Surrogate-model predictions

Imma BaAg2(121) on I4/mmm HfH2(101) by surrogate r²SCAN+rVV10 → interface separation energy 1.22 J m-2
P4/mcc NbTe4(100) on P-6m2 MoP(0001) by surrogate r²SCAN+rVV10 → interface separation energy 2.55 J m-2
I4/mmm In(110) on Fm-3m Cs2ZrCl6(100) by surrogate r²SCAN+rVV10 (remark: this method failed a lab check: work of separation) → interface separation energy 0.18 J m-2
R-3m Sr2NI(10-14) on R-3m B6As(10-11) by surrogate r²SCAN+rVV10 → interface separation energy 0.69 J m-2
R32 Ni3S2(10-11) on R3m CsGeI3(11-20) by surrogate r²SCAN+rVV10 (remark: this method failed a lab check: work of separation) → interface separation energy 0.41 J m-2
I4/mmm Na4OI2(001) on F-43m GaP(110) by surrogate r²SCAN+rVV10 → interface separation energy 0.23 J m-2
R-3m KLuS2(0001) on P-3m1 ZrSe2(0001) by surrogate r²SCAN+rVV10 → interface separation energy 0.45 J m-2
P4/mmm FePt(001) on P63/mmc ScTe(10-10) by surrogate r²SCAN+rVV10 → interface separation energy 1.57 J m-2
P-6m2 WC(10-11) on Immm Sr2PdO3(001) by surrogate r²SCAN+rVV10 (remark: this method failed a lab check: work of separation) → interface separation energy 1.69 J m-2
Fm-3m Co2FeAl(111) on P-421m BaS3(100) by surrogate r²SCAN+rVV10 (remark: this method failed a lab check: work of separation) → interface separation energy 2.92 J m-2
Pbcn Mo2C(101) on P-62m CaAgP(10-10) by surrogate r²SCAN+rVV10 (remark: this method failed a lab check: work of separation) → interface separation energy 2.93 J m-2
P-3m1 Ag2F(01-11) on Pmc21 InGaN2(010) [wurtzite (10-10)] by surrogate r²SCAN+rVV10 (remark: this method failed a lab check: work of separation) → interface separation energy 1.54 J m-2